Calculated results with some random noise added

1. monoclinic HfO₂ (space group P2₁/c), Si_Hf–W_Hf complex: approximate DFT-HSE06 (-1/0) defect level above the top of the valence band 5.15 eV
2. diamond cubic Si (space group Fd-3m), V_Si–V_Si complex: approximate DFT-HSE06 (remark: at or just beyond a band edge in HSE06) (+1/+2) defect level above the top of the valence band 0.47 eV
3. α-Al2O3 (space group R-3c), La on Al's site next to La on Al's site: approximate DFT-HSE06 (-1/0) defect level above the top of the valence band 8.11 eV
4. wurtzite GaN, C_Ga–Si_Ga complex: approximate DFT-HSE06 (+1/+2) defect level above the top of the valence band 2.53 eV
5. ordered Hf₀.₅Zr₀.₅O₂ (space group Pc), Ti_Hf–Y_Zr complex, ordered mixed crystal: approximate DFT-HSE06 (remark: the host may rearrange around Ti_Hf–Y_Zr(+1)) (0/+1) defect level above the top of the valence band 0.51 eV
6. wurtzite AlN, O_N–O_N complex: approximate DFT-HSE06 (-2/0) defect level above the top of the valence band 5.67 eV